Properties predicted by machine learning for known or invented materials:

## MgHgSeS (space group R3m)
ML-r2SCAN and r2SCAN+rVV10 results
high-frequency dielectric constant ε∞: 6.7

## FrRb2Ca3H9 (space group C2)
ML-HSE06 results
high-frequency dielectric constant ε∞: 3.1

## SiGeSe2 (space group Pmc21)
ML-r2SCAN results
ε∞ (r2SCAN): 11

## RbFe3(SO4)2(OH)6 (space group R-3m)
ML-r2SCAN+U and HSE06 results
high-frequency dielectric constant ε∞: 3.0